These calculated values have been blurred a little, so none is exact

[approximate HSE06] O4 Si1 Zr1 (I41/amd), vacancy-assisted diffusion of substitutional carbon on oxygen sites, zircon-type, net charge 0 (remark: In r2SCAN a form with the empty site further from the guest, or the host further rearranged, lies up to 0.8 eV below the lowest compact form): energy barrier for migration along [1 0 0] = 1.48 eV
[approximate r2SCAN] Hf1 O2 (P21/c), Mg_i migration, monoclinic, doubly positive: barrier to migration along the (-1 0 2) plane = 3.04 eV
[approximate r2SCAN] Ge1 O2 (P3121), F_i migration, α-quartz, singly positive: energy barrier for migration along [0 0 1] = 0.63 eV
[approximate r2SCAN] O2 Zr1 (P21/c), As_i migration, monoclinic, singly negative: barrier to migration along the (1 0 0) plane = 1.8 eV
[approximate r2SCAN] SnO2 (P42/mnm), Al migration by the interstitial mechanism, rutile, charge +3: energy barrier for migration along [0 0 1] = 0.23 eV
[approximate HSE06] Ga1 N1 (P63mc), Ti_i migration, wurtzite, doubly positive, unpaired electrons: 2 (remark: If the spin changes on the way, to 0 unpaired electrons, the barrier in r2SCAN could be as low as 1.26 eV; If the spin changes on the way, to 0 unpaired electrons, the barrier in HSE06 could be as low as 1.52 eV): barrier to migration along the (0 0 1) plane = 2.01 eV
[approximate r2SCAN] Y3Al5O12 (Ia-3d), Ge migration by the interstitial mechanism, garnet, charge +2: energy barrier for migration along [1 1 -1] = 1.17 eV
[approximate r2SCAN] ZnTe (F-43m), Zr migration by the interstitial mechanism, zinc-blende, charge +1, unpaired electrons: 3 (remark: The search reached its limit of time before it had tried every likely hop, so a lower path is likelier than usual; If the spin changes on the way, to 1 unpaired electrons, the barrier in r2SCAN could be as low as 1.38 eV): barrier to long-range migration in three dimensions = 2.2 eV